At the ML-r²SCAN+rVV10 level, a (120)-oriented surface of W₂Te₃Se (Pmn2₁) shows a work function Φ of 4.72 eV.

According to ML-r²SCAN+rVV10 with HSE06 band edges, Nb(110) on SnO2(110) (rutile structure) has a Schottky barrier to the conduction band of -0.49 eV.

According to ML-r2SCAN, Ac3DySc2InOsPt4 (R-3m) has a bulk modulus B of 88 GPa.

At the ML-r²SCAN+rVV10 with HSE06 band edges level, Ca₃VN₃ (001) deposited on Ge (110), fit 2 shows a valence band offset E_v(Ca₃VN₃) − E_v(Ge) of -1.24 eV.

According to ML-HSE06, AlPTe4 (P-42c) has an estimated bandgap of 0.95 eV.

According to ML-r²SCAN+rVV10, Y4TlPS2 (P2/m) has a shear modulus of 48.4 GPa.

According to ML-HSE06, a (210)-oriented surface of NdBO₃ (Pnma) (from the bulk band edges) (remark: 4f levels left out) has an E_vac − E_VBM of 7.08 eV.

According to ML-r²SCAN+rVV10 with HSE06 band edges, a Pt (001) coating on CaO (001) has a Schottky barrier to the conduction band of 3.09 eV.

According to ML-r2SCAN, a single copper impurity atom in Se (Fm-3m) has an E_sol relative to the pure solute element of -0.23 eV.

According to ML-RPBE, a (101)-oriented surface of CeNiN₂ (P4/nmm) has an adsorption energy of CH₃ calculated with the RPBE functional of 0.41 eV.

According to ML-r²SCAN+rVV10 with HSE06 band edges, a Nb₅Te₄ (110)/InTaO₄ (010) stack (remark: this method failed a lab check) has a Schottky barrier to the conduction band of 1.40 eV.

At the ML-r2SCAN level, the (Rb_Ra + Ra_Rb) defect complex in RbRaAs (Pnma) (charge: 0) shows a ΔE for site exchange of a nearby atom pair of 0.42 eV.

According to ML-r2SCAN, the Co₃Ir–a-SiO₂ interface (remark: a learned potential made the glass; this method failed a lab check) has an eWF of 4.36 eV.

According to ML-r²SCAN+rVV10, a (10-11)-oriented surface of Zr₆SeS (P-62m) has a work function Φ of 3.51 eV.

According to ML-r²SCAN+rVV10, melt-quenched amorphous aluminum-boron-oxygen (35 at.% Al, 61 at.% B and 4 at.% O, 2.833 g/cm3) (remark: a learned potential made the glass) has a formation energy per atom (E_form) of -0.01 eV atom⁻¹.

At the ML-r²SCAN+rVV10 level, the NaI (100)/TiO₂ (101) [I4₁/amd] interface (remark: this method failed a lab check) shows a separation work of 0.36 J/m².